None of the values below was calculated or measured; each is a machine-learned estimate of what the named method would yield. Some random noise has been added.

The ML-r2SCAN number for the work of separation after relaxation of Ni(001) on YF3(111) (β-YF3 structure) with P at a coverage of 1/3 ML between them (remark: not checked against measurements) is about 0.09 J/m2.
The neutral-state binding energy obtained with ML-HSE06 for Na on the Ge sublattice and the Br-on-Si substitution on neighbouring sites in SiGe (F-43m) is 3.6 eV.
This section concerns the Cl_i defect adjacent to one Ni atom in an interstitial position in silicon, whose binding energy (drop in energy from two distant neutral defects to one neutral pair) in ML-HSE06 is about 0.3 eV.
Note on substitutional Na on the Si site next to the Pt_N substitutional defect in Si2N2O (remark: all defects neutral): pairwise binding energy with ML-HSE06 is 5.7 eV.
When Sr substituting for In and a single Bi atom replacing O on neighbouring sites in bixbyite In2O3 (remark: all defects neutral) is treated with ML-HSE06, the defect-pair binding energy is about 1.3 eV.
[ML-r2SCAN] The segregation energy (best interface site versus semiconductor bulk, negative values favour pile-up) for a single Pd interstitial at the interface of Si(110) with an overlayer of SrGe (relaxed from COD 2311053) (remark: an idealized interface) is -1.52 eV.
If you need the neutral-state binding energy for a defect pair in SiGe (F-43m) with the Ni_i defect next to the P_Ge substitutional defect, ML-HSE06 gives about 0.7 eV.
Our ML-r2SCAN estimate of the relaxed interfacial work of separation for the Pd(111)/RuO2(110) (rutile structure) junction incorporating 8.9 Cl atoms per square nanometre (remark: not checked against measurements) is 0.4 J/m2.
If ML-r2SCAN is used for an interface between Bi (arsenic type) and Ge(001) containing substitutional Bi on the Ge site (remark: an idealized interface), the resulting best-site segregation energy is -1.1 eV.
ML-HSE06 binding energy (cost of moving the two defects far apart, all species neutral) for C at a site normally held by Se and one Pt atom in place of a host W atom on neighbouring sites in monolayer WSe2: 0.7 eV.
In ML-r2SCAN, the segregation energy per atom (most stable interface position minus a position inside the semiconductor) associated with Be substituting for Si at the interface of Ni2In3 on Si(001) (remark: an idealized interface) is -1.36 eV.
Our ML-r2SCAN+rVV10 estimate of the interfacial work of separation for the Cu(111)/shcherbinaite-type V2O5(001) interface after the addition of 6.1 atoms of Al per square nanometre (remark: this method failed a lab check: a work of adhesion's change between two substrates) is 1.8 J/m2.
We report the ML-r2SCAN segregation energy (dopant energy at the best interface site minus that inside the semiconductor) for TaC on Si(001) with a single Ga atom replacing Si at the interface (remark: an idealized interface) as about -1.2 eV.
ML-r2SCAN interfacial dopant segregation energy for O at an interstitial site at the interface between ZrGe and Si(111) (remark: an idealized interface): about -0.69 eV.
